formula  functional  remark  conduction band offset of the second layer with respect to the first layer [eV]
interface of Sr0.5Pb0.5Hf0.25Ti0.75O3 with PbHfO3 (substrate: YScO3(001))  an ML model of a dielectric-dependent hybrid + spin-orbit coupling  this method failed a lab check  0.44
interface of BaHf0.25Sn0.75O3 with BaSnO3 (substrate: LaAl0.5Y0.5O3(001))  an ML model of a dielectric-dependent hybrid + spin-orbit coupling  this method failed a lab check  -1.45
interface of β-Al1.25In0.25Ga0.5O3 with β-Al1.5In0.5O3 (substrate: β-Al0.25Ga1.75O3(−201))  an ML model of a dielectric-dependent hybrid + spin-orbit coupling  this method failed a lab check  0.21
interface of Ba0.5Sr0.5Sn0.5Ge0.5O3 with PbTiO3 (substrate: BaSn0.25Ti0.75O3(001))  an ML model of a dielectric-dependent hybrid + spin-orbit coupling  this method failed a lab check  1.21
interface of Sr0.5Pb0.5HfO3 with Sr0.5Pb0.5Sn0.5Ge0.5O3 (substrate: KNbO3(001))  an ML model of a dielectric-dependent hybrid + spin-orbit coupling  this method failed a lab check  -1.80
β-Al0.25In0.25Ga1.5O3/β-AlIn0.25Ga0.75O3 on β-In0.25Ga1.75O3(−201)  an ML model of a dielectric-dependent hybrid + spin-orbit coupling  this method failed a lab check  0.49
interface of K0.5Ag0.5NbO3 with KTaO3 (substrate: LaScO3(001))  an ML model of a dielectric-dependent hybrid + spin-orbit coupling  this method failed a lab check  0.59
interface of KTa0.25Nb0.75O3 with KSbO3 (substrate: KTaO3(001))  an ML model of a dielectric-dependent hybrid + spin-orbit coupling  this method failed a lab check  -1.91